Surrogate-model predictions

At the surrogate HSE06 level, a nearest-neighbor pair of a K_i interstitial and substitutional Si on the O sublattice in α-quartz SiO2 (P3221) shows a binding energy at E_F = the valence band's top of -1.16 eV. At the ML-predicted HSE06 level, Be on Al's site next to Zr on Al's site in α-Al2O3 (R-3c) shows a binding energy associated with Be_Al(+1) + Zr_Al(+1) → Be_Al–Zr_Al(+2) of 0.06 eV. At the surrogate HSE06 level, the N_O-V_O complex in m-HfO2 shows a binding energy associated with N_O(+4) + v_O(+2) → N_O–v_O(+6) of -1.09 eV. According to estimated HSE06, the carbon vacancy beside phosphorus in place of one silicon atom in 4H-SiC (P63mc) has a binding energy with pair and constituents neutral of 2.41 eV. At the estimated HSE06 level, the Mn_Al substitutional defect adjacent to a single O interstitial in wurtzite AlN (P63mc) shows a fixed-charge binding energy for Mn_Al(0) + O_i(0) → Mn_Al–O_i(0) of 0.86 eV. According to ML-predicted HSE06, Mg occupying one Ge site and Cr occupying one Ge site side by side in diamond-cubic Ge (Fd-3m) has a neutral-state association energy of 0.43 eV. At the ML-estimated HSE06 level, a single P atom replacing Ti directly beside Mg occupying one Ti site in anatase TiO2 shows a binding energy (positive if they attract) (between neutral defects) of 2.81 eV. According to surrogate HSE06, a Be atom occupying a Zr site paired with Si in place of one Zr atom in monoclinic ZrO2 has a fixed-charge binding energy for Be_Zr(-2) + Si_Zr(-1) → Be_Zr–Si_Zr(-3) of 0.37 eV. According to surrogate HSE06, In on Si's site next to Si on N's site in beta-Si3N4 (P63/m) has a defect-pair binding energy for In_Si(-1) + Si_N(+1) → In_Si–Si_N(0) of 0.75 eV.